Surrogate-model predictions

| formula | theory | remark | W_sep [J m⁻²] |
|---|---|---|---|
| ZrN(100)/BaPd(010) interface | estimated r2SCAN+rVV10 | - | 0.8 |
| NbO(110)/LiTa3O8(110) interface | estimated r2SCAN+rVV10 | this method failed a lab check: work of separation | 1.4 |
| SrGa4(101)/NiSi(111) interface | estimated r2SCAN+rVV10 | - | 2.4 |
| Mo3Al2C(100)/LaSn3(100) interface | estimated r2SCAN+rVV10 | - | 2.7 |
| P4/mmm SrNb4O6(001) on R-3m KHoS2(0001) | estimated r2SCAN+rVV10 | this method failed a lab check: work of separation | 0.5 |
| R-3m Bi4Se3(0001) on P63/mmc TlInS2(10-10) | estimated r2SCAN+rVV10 | this method failed a lab check: work of separation | 0.3 |
| GdSb(100)/MgTe(10-10) interface | estimated r2SCAN+rVV10 | this method failed a lab check: work of separation | 0.7 |
| Nb5Si3(110)/Ti2O(0001) interface | estimated r2SCAN+rVV10 | - | 4.8 |